Surrogate-model predictions

| crystal | symmetry | system | functional | remark | result |
|---|---|---|---|---|---|
| monoclinic HfO2 | - | Au(i) with charge +2 | surrogate r2SCAN | - | kinetic barrier to long-range diffusion 3.17 eV |
| BAs | F-43m | C migration by the interstitial mechanism, zinc-blende, charge +2 | estimated r2SCAN | - | migration barrier 1.14 eV |
| Hf0.5Zr0.5O2 in hafnia's polar orthorhombic form, with Hf and Zr in alternate (001) planes | - | Zr vacancy beside substitutional Sb on the Hf sublattice | ML-predicted HSE06 | shallow levels aren't counted | E_C − ε(0/-1) 3.87 eV |
| zircon-type HfSiO4 | - | Mg_Si-Zn_Hf complex | ML-HSE06 | shallow levels aren't counted | energy of the +1/0 transition above the valence band top 0.53 eV |
| Ge | Fd-3m | Cr in interstitial configuration carrying total charge +3, diamond-cubic | estimated r2SCAN | - | migration energy 0.91 eV |
| AlAs | F-43m | +1 state of interstitial Sb, zinc-blende | surrogate r2SCAN | - | migration barrier 0.97 eV |
| bulk hexagonal BN | - | Nb_B-K_i pair | ML-predicted HSE06 | - | energy released by the reaction Nb_B(+2) + K_i(+1) → Nb_B–K_i(+3) -0.8 eV |
| ZrO2 | P42/nmc | interstitial Se diffusion, tetragonal, charge 0 | ML-predicted r2SCAN | - | migration enthalpy 1 eV |